Estimated by a model fitted to DFT

wurtzite-stannite Cu2HgSiS4(010) covered by rhombohedral NaInSe2(01-12) was studied in surrogate r2SCAN+rVV10, where its interfacial work of separation equals 0.3 J m-2.
Within surrogate r2SCAN+rVV10, rhombohedral Sb2Te3(0001) covered by cubic LaRh2(100) (remark: this method failed a lab check: work of separation) is found to have an interfacial work of separation of 1.8 J m-2.